Surrogate-model predictions

cubic Ni₃Ge (111)/cubic FeNi₃ (111) by estimated r2SCAN+rVV10 → work of separation 4.56 J/m²
tetragonal SrNb₄O₆ (001)/fcc Pd (100) by estimated r2SCAN+rVV10 → work of separation 1.9 J/m²
I4/mcm Zr2Ni(110) on Cmcm Pd3S(001) by estimated r2SCAN+rVV10 → work of separation 4.52 J/m²
tetragonal HfSiS (001)/hexagonal AuSn (10-10) by estimated r2SCAN+rVV10 → work of separation 0.5 J/m²